Learned estimates of DFT results for materials that may not exist (not first-principles results).

Within ML-DFT-r2SCAN, C11H15CuN3O5 in P-1 (300 K) is found to have a κ_L (isotopically pure) of 1.7 W m-1 K-1.
Within ML-r2SCAN+rVV10, AgBe2AlTe4 in C2/c is found to have a mean κ_lat at 300 K with no phonon–isotope scattering (r2SCAN phonon BTE) of 4 W m-1 K-1.
Within ML-r2SCAN+rVV10, Na2SrLaAgGe3S10 in C2/c (300 K) is found to have a κ_L (isotopically pure) of 0.5 W m-1 K-1.
barium neodymium sulfide (BaNd2S4) in Cmc21 (300 K) was studied in ML-DFT-r2SCAN, where its κ_L (isotopically pure) equals 2.0 W m-1 K-1.
Within ML-DFT-r2SCAN, Ba6YRh(AlO3)6 in R-3 (at 300 K) is found to have a κ_L (isotopically pure) of 2.4 W m-1 K-1.
Within ML-r2SCAN+U, CsK2ReO4 in I-4 (at 300 K) is found to have a κ_L (isotopically pure) of 0.8 W m-1 K-1.
Within ML-r2SCAN+rVV10, sodium cadmium sulfide (Na2CdS2) in P3m1 (300 K) is found to have a κ_L (isotopically pure) of 1.7 W m-1 K-1.
Bi24TcSb7Se48 in Cm was studied in ML-r2SCAN+rVV10, where its mean κ_lat at 300 K with no phonon–isotope scattering (r2SCAN phonon BTE) equals 0.7 W m-1 K-1.